Rough figures, taken from calculations and perturbed at random

Crystal  Space group  Case  Method  Remark  Result
theta-Al₂O₃  -  pair made of a N-on-O substitution and a Mg-on-Al substitution (N_O–Mg_Al)  approximate HSE06  Mg_Al–N_O(+3) has rearranged away from the named sites; the host may rearrange around Mg_Al–N_O(+3)  binding energy (energy released on pairing) for (Mg_Al-N_O)³⁺ from Mg_Al⁰ + N_O³⁺ 1.36 eV
MgO  Fm-3m  Be migration by the vacancy mechanism, rock-salt, on Mg's site, paired with a vacancy of Mg, charge -2  approximate HSE06  -  3D migration barrier 1.96 eV
fluorite-type CaF₂  -  diffusion of Ca-site Ni via Ca vacancies, q=-2, unpaired electrons: 2  approximate r²SCAN  -  3D migration barrier 1.74 eV
bcc Ta  -  diffusion of Ta-site Mg via Ta vacancies  approximate r²SCAN  -  3D migration barrier 0.75 eV
ordered Hf₀.₅Zr₀.₅O₂  Pc  pair made of a N-on-O substitution and an Al-on-Zr substitution (N_O–Al_Zr), an ordered alloy  approximate HSE06  the host may rearrange around Al_Zr–N_O(+4)  (4+/3+) level relative to the valence band maximum 1.46 eV
hexagonal BN  -  pair made of a C-on-N substitution and a Be-on-B substitution (C_N–Be_B)  approximate HSE06  -  binding energy (energy released on pairing) for Fermi level at the valence band maximum 0.78 eV
rhombohedral YOF  -  interstitial Mg diffusion, q=+2  approximate r²SCAN  The lowest form's or the saddle's largest moves, in the smaller cell and then in HSE06, add up to over 0.8 Å, so HSE06's value is less sure  3D migration barrier 3.36 eV
wurtzite AlN  P6₃mc  pair made of an Al vacancy and a Be-on-Al substitution (V_Al–Be_Al)  approximate HSE06  Be_Al–v_Al can rearrange into a lower defect  (1-/2-) level relative to the valence band maximum 1.74 eV